Surrogate-model predictions

[surrogate HSE06] 4H-SiC, nearest-neighbour pair of the Sc-on-C substitution and Cd on the Si sublattice: charge-conserving binding energy for Cd_Si(-2) + Sc_C(0) → Cd_Si–Sc_C(-2) = 0.93 eV
[ML-estimated HSE06] monoclinic HfO2 (P21/c), Ba_Hf-Ni_i pair: binding energy in the neutral charge state = 3.92 eV
[surrogate r2SCAN] In0.5Ga0.5As, with In and Ga in alternate (001) planes (the real alloy is mostly random), +2 state of mobile interstitial W: migration barrier = 0.95 eV
[surrogate HSE06] alpha-Al2O3 (R-3c), Ge on Al's site next to Sc on Al's site: energy released by the reaction Ge_Al(-1) + Sc_Al(0) → Ge_Al–Sc_Al(-1) = 0.28 eV
[ML-HSE06] Cu2O (Pn-3m), Fe_Cu-Sc_Cu complex: binding energy (positive if they attract) (Fe_Cu(0) + Sc_Cu(+1) → Fe_Cu–Sc_Cu(+1)) = 0.43 eV
[ML-HSE06] silicon, complex of interstitial Si and a Si atom at an interstitial site: complex binding energy for total charge +1 = 3.39 eV
[ML-predicted HSE06] wurtzite AlN, nearest-neighbor pair of interstitial N and Mo in place of one Al atom: binding energy for Mo_Al(+1) + N_i(+1) → Mo_Al–N_i(+2) = 1.1 eV
[ML-HSE06] MgO (Fm-3m), I_O-N_i complex (remark: shallow levels aren't counted): ε(+2/+1) above the valence band maximum = 2.19 eV
[ML-predicted HSE06] wurtzite GaN, 1NN complex of Fe at an interstitial site with an extra Ga atom between lattice sites: binding energy with pair and constituents neutral = 0.96 eV
[ML-r²SCAN] gallium monophosphide (GaP), vanadium interstitial migration, singly positive: migration barrier = 1.07 eV
[ML-HSE06] tetragonal SrTiO3, copper atom at an interstitial site beside substitutional fluorine on the oxygen sublattice (remark: shallow levels aren't counted): thermodynamic +3/+2 level above the valence band = 1.51 eV
[ML-estimated HSE06] α-quartz SiO2, Ag atom occupying a Si site next to substitutional N on the O sublattice: charge-neutral pair binding energy = 3.29 eV
[ML-estimated HSE06] diamond (C), single H interstitial in the first coordination shell of B on the C sublattice: defect-pair binding energy for B_C(-1) + H_i(-1) → B_C–H_i(-2) = -1.33 eV
[ML-predicted r2SCAN] GeO2, Ga interstitial [+3], rutile: activation energy for migration = 0.31 eV
[estimated HSE06] hafnon, HfSiO4, Ag_Hf-Lu_Hf complex: binding energy for E_F pinned at the valence band's top = 0.28 eV
[ML-HSE06] zinc-blende SiGe, nearest-neighbor pair of phosphorus at a silicon site and a potassium atom occupying a silicon site, an ordered alloy: binding energy associated with K_Si(-3) + P_Si(+1) → K_Si–P_Si(-2) = 0.96 eV